Approximate values from a learned model for materials that may not exist (not simulated directly)

Formula & Symmetry & Functional & Pugh's ratio B/G \\
\hline
Ca2HfTiRh4 & P63/mmc & ML-DFT-r2SCAN & 2.95 \\
Sr$_{3}$N$_{2}$Zn$_{4}$ & C2/m, no. 12 & ML-DFT-r2SCAN & 2.00 \\